# A fitted model's guesses (not calculations)

Calculations on Y2HfP (Cmcm, orthorhombic) with ML-DFT (r2SCAN) yield a bulk modulus B_0 of 78 GPa.